{"formula": "LuAl4C3N", "sg": "P3m1", "case": "at 300 K", "xc": "ML-DFT-r2SCAN", "lattice thermal conductivity κ_pure of isotopically pure material [W m⁻¹ K⁻¹]": 21.7}
{"formula": "InGaP₂–B₀.₈Ca₀.₂O₁.₄ interface", "xc": "ML-r²SCAN with hybrid band edges", "remark": "a learned potential made the glass; this method failed a lab check", "conduction band offset ΔE_c (positive if lower in InGaP₂) [eV]": 3.55}
{"formula": "HfTi₄Te₈ (311̄)", "sg": "C2, monoclinic", "xc": "ML-r²SCAN+rVV10", "E_vac − E_F [eV]": 4.56}
{"formula": "InN(101̄0)/Sr₃SiO(001), fit 2", "xc": "ML-r²SCAN+rVV10", "remark": "this method failed a lab check", "work of separation per unit area [J m⁻²]": 1.66}
{"formula": "film of Na(110) on MgO(100)", "xc": "ML-r²SCAN+rVV10 with HSE06 band edges", "remark": "this method failed a lab check", "electron Schottky barrier [eV]": 2.43}
{"formula": "Ti₁₇Mn₁₂NbCr₃Mo₅", "sg": "P4/mmm, tetragonal", "xc": "ML-DFT-r2SCAN", "plasma energy ħω_p [eV]": 3.30}
{"formula": "interface of PbSnₓTi₁₋ₓO₃ (x = 0.5) with AgTaO₃, coherently strained to (001)-oriented BiScO₃", "xc": "an ML model of a dielectric-dependent hybrid + spin-orbit coupling", "remark": "this method failed a lab check", "valence band offset ΔE_v (positive if lower in AgTaO₃) [eV]": 0.15}
{"formula": "interface of BaSnO₃ with KNbO₃, coherently strained to (001)-oriented SrTiO₃", "xc": "an ML model of a dielectric-dependent hybrid + spin-orbit coupling", "remark": "this method failed a lab check", "valence band offset ΔE_v (positive if lower in KNbO₃) [eV]": -0.42}
{"formula": "Be₂HfF₈", "sg": "P222₁, orthorhombic", "xc": "ML-DFT-r2SCAN", "ε_inf": 2.06}
{"formula": "Cr₆CoO₈(SO₄)₂", "sg": "C2, monoclinic", "xc": "ML-r²SCAN+U and HSE06", "ε(0)": 7.6}
{"formula": "NaCdAlF₆", "sg": "Pnma, orthorhombic", "xc": "ML-DFT-r2SCAN", "B_0 [GPa]": 68}
{"formula": "film of AuCu₃ on GaAs(001)", "xc": "ML-DFT-r2SCAN", "interfacial energy σ [J m⁻²]": 0.96}